Estimates, from a fitted model

Columns: ML-estimated lattice parameter a [Angstrom]; ML-estimated Debye temperature Θ_D [K]; ML-estimated bulk modulus K [GPa]; ML-estimated melting point [K]
TbH6Ir3 (R32): 6.181, 289, 137, 1114
C3O8 (#176): 6.94, 237, 8.0, 221
Ti3.128Al0.7595Ga0.0485Si0.064 (#194): 6.190, 460, 110, 1723
MoYTe (P4/nmm): 4.188, 246, 58, 1961
BiMn1.08Co0.12Cu0.7O4 (Fd-3m): 9.39, 346, 100, 1320
YO2F2 (#166): 4.508, 382, 74, 1207
Ga3PdMn (#107): 5.820, 303, 106, 959
Ni2In9Li (#191): 7.45, 205, 62, 763
Cd2Pr3 (#148): 7.36, 160, 41.1, 1084
Ni2Ga3Ta (#227): 7.09, 345, 170, 1357
Br2TeCl6 (Fm-3m): 10.13, 127, 8.7, 325
ScFeMgO4 (#173): 7.29, 636, 169, 1966
Al2La5 (#166): 6.64, 174, 40.0, 1138
RbMgCoF6 (P42/mnm): 7.41, 373, 53, 1115
KCPO (#140): 7.27, 236, 16.8, 671
Sb4BaO11 (#146): 7.55, 364, 111, 1557